| Formula | Space group | System | Theory | Result |
|---|---|---|---|---|
| L12 uranium trialuminide (100) | - | - | ML-DFT-r2SCAN | O adsorption energy (r2SCAN) -2.34 eV |
| Ga₅SbHf₃O₁₅ (10-1) | P-1 | - | ML-RPBE | energy of carbon adsorption with the revised Perdew–Burke–Ernzerhof (RPBE) functional 4.55 eV |
| Sr3La2In2SiPd | Pmma | (111) surface | ML-RPBE | ΔE_OH* (RPBE) -1.96 eV |
| ScBrO₃ (11-20) | R-3c | - | ML-RPBE | ΔE_OH* (RPBE) 1.23 eV |